The ML-estimated linear thermal expansion coefficient of TiCeO4 is close to 7.6 ppm/K. At room temperature the ML-estimated coefficient of linear thermal expansion of CaZrWC<sub>3</sub> is approximately 7.1 ppm/°C.